formula	symmetry	case	functional	lattice thermal conductivity in 100 nm grains [W/(m K)]
AlNa3Sb2	Ibam, no. 72	calculated at 300 K	ML-r2SCAN+rVV10	0.8
ScCu2O2	C2/c, no. 15	calculated at 300 K	ML-r2SCAN+U	5
MoN2O8	R3	at 300 K	ML-r2SCAN+rVV10	0.9
BaRu2(As2O7)2	P-1	at 300 K	ML-DFT-r2SCAN	2.7
Ca6Mg2VP3O18	P-3c1	at 300 K	ML-r2SCAN+U	1.9
BaCa2P2	P-3m1	at 300 K	ML-r2SCAN+rVV10	2.6
GaBeAgSe3	Cm, no. 8	calculated at 300 K	ML-r2SCAN+rVV10	1.8
WScB4	Pbam, no. 55	calculated at 300 K	ML-DFT-r2SCAN	13
CaSrP2O7	P-3, no. 147	calculated at 300 K	ML-DFT-r2SCAN	1.1
CdSrBaSb2	C2/c, no. 15	calculated at 300 K	ML-r2SCAN+rVV10	0.9
SrMg2Cd12O15	P-1	at 300 K	ML-DFT-r2SCAN	2.5
SrCuSe2O8	P-1, no. 2	calculated at 300 K	ML-DFT-r2SCAN	1.4
FeRb2Cs2As2	R-3m, no. 166	calculated at 300 K	ML-r2SCAN+rVV10	0.5
Hf3GeO8	I-42m, no. 121	calculated at 300 K	ML-DFT-r2SCAN	3.4
Sn3CaO4	P-62c, no. 190	calculated at 300 K	ML-DFT-r2SCAN	2.8
Co3MgNi2O8	R-3m	at 300 K	ML-r2SCAN+U	17
Cu2Ba3O4F2	I4/mmm, no. 139	calculated at 300 K	ML-DFT-r2SCAN	2.8
InYOSe2	P-3m1, no. 164	calculated at 300 K	ML-DFT-r2SCAN	4.1
Al5P3S3	Pmm2, no. 25	calculated at 300 K	ML-DFT-r2SCAN	12
Fe4La2Ba6O15	Cc, no. 9	calculated at 300 K	ML-DFT-r2SCAN	1.0
RhAlLi2O4	C2/m, no. 12	calculated at 300 K	ML-DFT-r2SCAN	9
C6H8CdClO3P	C2/c, no. 15	calculated at 300 K	ML-DFT-r2SCAN	1.1
Sc2S3	Pnma	at 300 K	ML-DFT-r2SCAN	3.2
Cd2VO7As	Cm, no. 8	calculated at 300 K	ML-r2SCAN+U	1.5
Mg2Ca(BS3)2	R-3m	at 300 K	ML-DFT-r2SCAN	3.3
Ra2Bi2O2Te3	C2/m	at 300 K	ML-r2SCAN+rVV10	1.2
AlBa3N3	P-1, no. 2	calculated at 300 K	ML-DFT-r2SCAN	1.2
Sr6BIr2O12	C2/m, no. 12	calculated at 300 K	ML-r2SCAN+U	1.9
TaRhO4	P2_1/c, no. 14	calculated at 300 K	ML-DFT-r2SCAN	8
Ca2Cs2O3	Pnma, no. 62	calculated at 300 K	ML-r2SCAN+rVV10	1.5
AsMoO5	P4/n, no. 85	calculated at 300 K	ML-r2SCAN+U+rVV10	6
ZnMg5N4	Pmmn, no. 59	calculated at 300 K	ML-DFT-r2SCAN	4